Machine-learning estimates, not calculations

With ML-predicted HSE06, we obtain for substitutional Sb on the Y site and the N_O substitutional defect side by side in cubic Y2O3 a complex binding energy for total charge +6 of -1.63 eV.